Estimates for ideal, clean interfaces

At the surrogate r2SCAN+rVV10 level, the cubic BN(100)/Zr3GeO8(001) interface shows a work of separation of 4.46 J m⁻².

At the surrogate r2SCAN+rVV10 level, the LaPt2(110)/Er2O2Se(01-11) interface (remark: this method failed a lab check: work of separation) shows a work of separation of 1.36 J m⁻².

According to surrogate r2SCAN+rVV10, Ru(0001) on Li2CO3(001) (zabuyelite structure) (remark: this method failed a lab check: a work of adhesion's change between two substrates) has a work of separation of 0.46 J m⁻².

At the surrogate r2SCAN+rVV10 level, the Ca4P2O(001)/GdInO3(10-10) interface shows a work of separation of 1.98 J m⁻².

According to surrogate r2SCAN+rVV10, the YB12(111)/tetragonal GeO2(101) interface (remark: this method failed a lab check: work of separation) has a work of separation of 3.25 J m⁻².

At the surrogate r2SCAN+rVV10 level, Cmcm CaAg(010) on P6222 NbSi2(10-10) shows a work of separation of 2.09 J m⁻².

According to surrogate r2SCAN+rVV10, the ZnIn2Se4(100)/AlP(110) interface has a work of separation of 0.69 J m⁻².

According to surrogate r2SCAN+rVV10, the Cd(10-11)/ZrSiS(001) interface has a work of separation of 0.69 J m⁻².

According to surrogate r2SCAN+rVV10, a Be(0001) coating on CuAl2-type Mo2B(101) (remark: this method has passed no lab check, and failed one on pairs that react) has a work of separation of 4.22 J m⁻².

According to surrogate r2SCAN+rVV10, the NiGe(001)/P(010) interface (remark: this method failed a lab check: work of separation) has a work of separation of 0.78 J m⁻².

At the surrogate r2SCAN+rVV10 level, the CoSn2(110)/NbBO4(110) interface (remark: this method failed a lab check: work of separation) shows a work of separation of 0.96 J m⁻².

According to surrogate r2SCAN+rVV10, the YPd3(111)/Cu(100) interface has a work of separation of 3.29 J m⁻².

According to surrogate r2SCAN+rVV10, the SnF4(001)/WSe2(0001) interface has a work of separation of 0.2 J m⁻².

According to surrogate r2SCAN+rVV10, the GaGeTe(0001)/Sb2TeSe2(0001) interface has a work of separation of 0.28 J m⁻².

At the surrogate r2SCAN+rVV10 level, P63/mmc Mo2GaC(0001) on Pnnm CuSe2(101) shows a work of separation of 3.74 J m⁻².

According to surrogate r2SCAN+rVV10, P4/mbm Nb3Si2(111) on P4/mmm MnIr(112) has a work of separation of 4.01 J m⁻².

According to surrogate r2SCAN+rVV10, Cmcm Zr3AlN(001) on Cmcm ScSi(001) has a work of separation of 2.37 J m⁻².

At the surrogate r2SCAN+rVV10 level, the Ni2Ge(100)/BaTiF6(10-10) interface (remark: this method failed a lab check: work of separation) shows a work of separation of 0.53 J m⁻².

According to surrogate r2SCAN+rVV10, the ThNi2(10-11)/TcP3(100) interface (remark: this method failed a lab check: work of separation) has a work of separation of 3.21 J m⁻².

At the surrogate r2SCAN+rVV10 level, the NbC(100)/Cu2SnTe3(010) interface shows a work of separation of 0.71 J m⁻².

At the surrogate r2SCAN+rVV10 level, an Os(0001) coating on C(111) (diamond type) (remark: this method failed its lab check) shows a work of separation of 2.68 J m⁻².

According to surrogate r2SCAN+rVV10, the BaWO4(101)/LuVO4(110) interface has a work of separation of 0.58 J m⁻².

According to surrogate r2SCAN+rVV10, the PbSe(110)/FeSi(110) interface has a work of separation of 1.62 J m⁻².

At the surrogate r2SCAN+rVV10 level, Pm-3m TiRe(110) on Pm-3m FeRh(110) shows a work of separation of 5.71 J m⁻².